Machine-learning estimates, not calculations

{"formula": "cubic indium phosphide (110) covered by cubic LaPd3(110)", "xc": "estimated r²SCAN+rVV10", "remark": "this method failed a lab check: work of separation", "work of separation [J m-2]": 2.4}